# Surrogate-model predictions (not first-principles results)

We ran ML-r²SCAN with HSE06 band edges on an aluminum dopant on a hafnium site in Hf7Ca2O16 in R-3 (in the growth that favours it most) (remark: further charges may be stable) and found that its formation energy with the Fermi level at midgap is 0.4 eV.
When Ir on V's site in K3VO3S in P21/m (in the growth that favours it most) is calculated with ML-r²SCAN with HSE06 band edges (remark: further charges may be stable), the formation energy with the Fermi level at midgap is 1.9 eV.
We ran ML-r²SCAN with HSE06 band edges on the oxygen vacancy in NbAgO4 in P2/c (in the growth that favours it most) (remark: further charges may be stable) and found that its formation energy with the Fermi level at midgap is 0.9 eV.
When a germanium antisite on the silicon site in Ge5Si in Pmna (in the growth that favours it most) is calculated with ML-r²SCAN with HSE06 band edges (remark: further charges may be stable), the formation energy with the Fermi level at midgap is -0.1 eV.
When a sulfur antisite on the oxygen site in Pb2Bi6Sr6S9O8 in Imm2 (in the growth that favours it most) is calculated with ML-r²SCAN with HSE06 band edges (remark: further charges may be stable), the formation energy with the Fermi level at midgap is 1.4 eV.
We ran ML-r²SCAN with HSE06 band edges on a fluorine dopant on an oxygen site in TiBaO3 in C2221 (in the growth that favours it most) (remark: further charges may be stable) and found that its formation energy with the Fermi level at midgap is -1.7 eV.
When a lithium dopant on a magnesium site in ordered Mg0.5Zn0.5Se in Cm (in the growth that favours it most) is calculated with ML-r²SCAN+rVV10 with HSE06 band edges (remark: further charges may be stable), the formation energy with the Fermi level at midgap is 0.1 eV.
We ran an ML model of the study of a defect (r²SCAN, against HSE06's band edges, with one trapped carrier's self-interaction removed) on a gallium dopant on a germanium site in chalcopyrite MgGeAs2 (remark: further charges may be stable) and found that its defect formation energy at mid-gap under the most favorable growth conditions is 0.3 eV.
We ran ML-r²SCAN with HSE06 band edges on a tin interstitial in SnAl4O7 in Pmn21 (in the growth that favours it most) (remark: further charges may be stable) and found that its formation energy with the Fermi level at midgap is 2.4 eV.
We ran ML-r²SCAN+rVV10 with HSE06 band edges on a magnesium antisite on the tellurium site in HfCdMgTe4 in I-4 (in the growth that favours it most) (remark: further charges may be stable) and found that its formation energy with the Fermi level at midgap is 3.0 eV.
When a sulfur antisite on the barium site in SnSr2BaS4 in Cm (in the growth that favours it most) is calculated with ML-r²SCAN with HSE06 band edges (remark: further charges may be stable), the formation energy with the Fermi level at midgap is 1.6 eV.
We ran ML-r²SCAN with HSE06 band edges on the arsenic vacancy in ZnSiAs2 in I-42d (in the growth that favours it most) (remark: further charges may be stable) and found that its formation energy with the Fermi level at midgap is 2.2 eV.
When Fe on Ga's site in Ga2S3 in P61 (in the growth that favours it most) is calculated with ML-r²SCAN with HSE06 band edges (remark: further charges may be stable), the formation energy with the Fermi level at midgap is 0.5 eV.
When a tin interstitial in Sn3Zn8Zr9O32 in Pmn21 (in the growth that favours it most) is calculated with ML-r²SCAN with HSE06 band edges (remark: further charges may be stable), the formation energy with the Fermi level at midgap is 1.5 eV.
When the terbium vacancy in CuTbS2 in P21/c (in the growth that favours it most) is calculated with ML-r²SCAN with HSE06 band edges (remark: further charges may be stable), the formation energy with the Fermi level at midgap is 1.0 eV.
We ran ML-r²SCAN with HSE06 band edges on W vacancy in Cu3WSe4 in P-43m (in the growth that favours it most) (remark: further charges may be stable) and found that its formation energy with the Fermi level at midgap is 1.1 eV.